Crystal, Space group, System, Method, Surface formation energy [J m-2]
tetragonal La12Fe2Ge2PRu, I4mm, (111)-oriented surface, ML-r²SCAN, 0.8
monoclinic ZnGa2Te2S2, C2, (112)-oriented surface, ML-r²SCAN, 0.4
hexagonal NbCoSi, P-62m, (11-21)-oriented surface, ML-r²SCAN, 2.4
hexagonal La6RhTe2, P-62m, (0001)-oriented surface, ML-r2SCAN+rVV10, 1.0
trigonal AgInSe2, P3m1, (0001)-oriented surface, ML-r²SCAN, 0.2
tetragonal YHf3Zr2Si6, P-4m2, (001)-oriented surface, ML-r2SCAN+rVV10, 1.9
monoclinic Ni5Al2B8, C2/m, (001)-oriented surface, ML-r²SCAN, 1.5
orthorhombic Ca4Ga6O12(O2), Fmm2, (100)-oriented surface, ML-r²SCAN, 1.1
YO, Fm-3m, (210) surface, ML-GGA-PBEsol, 1.2
hexagonal V2RuN, P6_3/mmc, (11-23)-oriented surface, ML-r2SCAN+rVV10, 3.0
cubic SrSi23, Pm-3n, (211)-oriented surface, ML-r²SCAN, 1.1
rhombohedral Y3ScSi3, R3c, (11-20)-oriented surface, ML-r²SCAN, 1.4